Learned estimates of DFT results for real and hypothetical materials (not first-principles results):

Within ML-r2SCAN+rVV10, a (100)-oriented surface of HfO4SF2 (Cmm2) is found to have a surface energy σ of 0.42 J/m².
Within ML-r²SCAN, the (112) surface of La2Rh3InAs4 (P-4m2) is found to have a surface energy σ of 0.86 J/m².